# Neural-network predictions for real and hypothetical materials

## Li6AsN (space group Cmme), (311) surface
ML-r²SCAN+rVV10 results
specific surface energy: 0.8 J m-2

## cubic Zr<sub>2</sub>TaN<sub>4</sub> (space group Fd-3m)
ML-DFT-r2SCAN results
plasma frequency: 3.5 eV

## orthorhombic ruthenium diphosphide (RuP<sub>2</sub>) (space group Pnnm), C-on-P substitution, growth conditions giving the lowest defect formation energy
ML-r²SCAN with HSE06 band edges results
remark: further charges may be stable
defect formation energy at mid-gap: 3.0 eV

## tetragonal HfIn<sub>2</sub>Ni<sub>3</sub>Pt<sub>8</sub> (space group I4/mmm)
ML-DFT-r2SCAN results
ΔH<sub>f</sub>: -0.5 eV/atom